# Values estimated by a neural network for known or invented materials (not calculations)

ML-r²SCAN+rVV10 predicts that MgZn2HgTe2S2 (P2_1) has an incompressibility of 55 GPa.

ML-r²SCAN with HSE06 band edges predicts that a vacancy on the Cd sublattice (V_Cd) in MgCd7Se8 (F-43m) (in the growth that favours it most) (remark: further charges may be stable) has a formation energy for EF in the middle of the band gap of 1.82 eV.

ML-r2SCAN gives a neutral Ni vacancy in Ni8AsNb7O24 (P21) (Ni-rich) an energy of formation of 0.86 eV.

ML-r2SCAN gives a neutral vacancy on the O sublattice (V_O) in double perovskite Sr2MgReO6 (O-rich) an energy of formation of 4.93 eV.

ML-r2SCAN predicts that the (310) surface plane of CuPd5Se8 (F-43m) has an E_vac − EF of 5.30 eV.

ML-r²SCAN with HSE06 band edges gives F replacing S (F_S) in BaSn2S5 (C2/m) (in the growth that favours it most) (remark: further charges may be stable) a formation energy for EF in the middle of the band gap of 0.28 eV.

ML-r²SCAN with HSE06 band edges gives ScNiSi on an AlGaN2(000-1) substrate (remark: this method failed a lab check) an n-SBH of 1.86 eV.

ML-r²SCAN+rVV10 gives Ca5Co2N6 (C2/c) an average electron effective mass of 5.5 mₑ.